Learned estimates of DFT results for possibly hypothetical materials (not calculations):

formula  symmetry  theory  result
tetragonal K2IF  P4/nmm  ML-r2SCAN+rVV10 shifted to the HSE06 gap  ideal PCE at 0.5 μm absorber thickness (direct transitions only) 0.0 %
triclinic Co2RuPb3  P1  ML-r2SCAN+rVV10  magnetisation μ_0M 0.309 T